Surrogate-model predictions

- orthorhombic Cs2S3(110)/rhombohedral KHoS2(0001) junction: ML-predicted r2SCAN+rVV10 ideal work of separation 0.51 J m-2